# A fitted model's guesses for possibly hypothetical materials (not calculations)

With ML-hybrid DFT (HSE06), we obtain for In vacancy in GdFeIn12Se21 [P1] (remark: further charges may be stable) an ε(0/-) − E<sub>v</sub> of 0.66 eV. With ML-r2SCAN+rVV10 with HSE06 band edges, we obtain for a Li-on-Zn antisite in Ag<sub>2</sub>GaLiS<sub>8</sub>Sn<sub>2</sub>Zn<sub>2</sub> [P-1] (remark: further charges may be stable) an ε(0/-) − E<sub>v</sub> of 0.25 eV. Calculations on a substitutional P impurity at the Si site in MgN<sub>2</sub>Si [Pna2<sub>1</sub>] with ML-r2SCAN with HSE06 band edges (remark: further charges may be stable) yield an ε(0/-) − E<sub>v</sub> of 4.84 eV. Calculations on a vacant Li site in LiS<sub>2</sub>Y [Pmma] with ML-r2SCAN with HSE06 band edges (remark: further charges may be stable) yield an ε(0/-) − E<sub>v</sub> of 0.34 eV. Calculations on a substitutional Ag impurity at the Tl site in CaCl<sub>10</sub>Cs<sub>2</sub>K<sub>2</sub>Tl<sub>2</sub> [P-1] with ML-r2SCAN+rVV10 with HSE06 band edges (remark: further charges may be stable) yield an ε(0/-) − E<sub>v</sub> of 1.82 eV. With ML-hybrid DFT (HSE06), we obtain for Mg on Sm's site in Sm2Ti2O5S2 [I4/mmm] (remark: further charges may be stable; 4f levels left out) an ε(0/-) − E<sub>v</sub> of 0.05 eV. Calculations on Al on Si's site in Zn2SnSiAs4 [I-4] with ML-hybrid DFT (HSE06) (remark: further charges may be stable) yield an ε(0/-) − E<sub>v</sub> of 0.02 eV. Calculations on a vacant Ti site in Fe<sub>2</sub>O<sub>7</sub>Ti<sub>2</sub> [C2/m] with ML-r2SCAN with HSE06 band edges (remark: further charges may be stable) yield an ε(0/-) − E<sub>v</sub> of 1.84 eV.